Estimates for ideal, clean interfaces

FeSi-type RhSi(110) covered by TiN(001)
functional: surrogate r2SCAN+rVV10
remark: this method has passed no lab check, and failed one on pairs that react
work of separation (WoS): 1.72 J/m2